Machine-learning estimates for possibly hypothetical materials.

ML-HSE06 run on GeLa₂MgO₆ (space group R-3), carbon on the oxygen site (C_O) (remark: further charges may be stable) finished: (0/−) charge transition level above the VBM = 3.1 eV
ML-r²SCAN run on amorphous 47.3ZrO₂·21.2Y₂O₃·31.5HfO₂ (remark: a learned potential made the glass) finished: dielectric constant κ (static) = 21
ML-r²SCAN run on ScGa31Se48 (space group P1), (010) surface finished: γ_surf = 0.4 J m⁻²
ML-HSE06 run on amorphous Al₀.₅₈Si₀.₃₄Y₀.₀₈O₀.₈₈₈N₀.₅₂₁ (remark: a learned potential made the glass) finished: predicted gap with tail states = 4.2 eV
ML-r²SCAN with HSE06's shift run on amorphous Si67Al28Ca5 oxide (remark: a learned potential made the glass; this method failed a lab check) finished: predicted Tauc bandgap Eg = 6.8 eV
ML-r²SCAN+rVV10 run on α-In₂Se₃ monolayer (octahedral In down) contacted by TiN(110) finished: work of adhesion W_adh for rigid separation = 3.1 J m⁻²
ML-r²SCAN with HSE06's shift run on amorphous Zr₀.₅₇Nb₀.₄₃O₁.₀₁₇N₀.₇₉₉ (remark: a learned potential made the glass; this method failed a lab check) finished: predicted Tauc bandgap Eg = 3.0 eV
ML-r²SCAN+rVV10 run on amorphous Ta₃₀Ge₁₃As₅₇ (remark: a learned potential made the glass) finished: material density = 8.7 g/cm^3
ML-r²SCAN+rVV10 run on I41/amd TiO2(112) on Pnma CaZrO3(010) (remark: this method failed a lab check) finished: ideal work of separation (W_sep) = 1.7 J m⁻²
ML-r²SCAN run on Fe₄Pd₅Pt₁₀Sn (space group P4/mmm) finished: E_f = -0.3 eV/atom
ML-HSE06 + SOC run on ZnSe/In0.375Al0.625As0.5P0.5 on In0.1875Ga0.8125As(001) (remark: this method failed a lab check) finished: conduction band lineup (In₀.₃₇₅Al₀.₆₂₅As₀.₅P₀.₅ measured from ZnSe) = 0.2 eV
ML-r²SCAN run on RuSc₃Si₃ (space group Pnma) finished: bulk modulus B = 124 GPa